Sr2SnOF6 (Cc), at 300 K; ML-r²SCAN; median free path (heat carriers) 10.5 nm
rhombohedral MgW6O13 (R-3, no. 148), temp. 300 K; ML-r²SCAN; median free path (heat carriers) 137 nm
monoclinic Ca4TaNbCo2O12 (Pm, no. 6), temp. 300 K; ML-r2SCAN+U; median free path (heat carriers) 32.6 nm
cubic Ag3Pb2Si3P6 (I-43m, no. 217), temp. 300 K; ML-r²SCAN; median free path (heat carriers) 9.8 nm